Estimated by a model fitted to DFT

## quartz (SiO2) [P3221], nearest-neighbor pair of a Ga_O substitution and Al on the Si site
ML-HSE06 results
remark: shallow levels aren't counted
transition level above valence band (+4/+3): 0.86 eV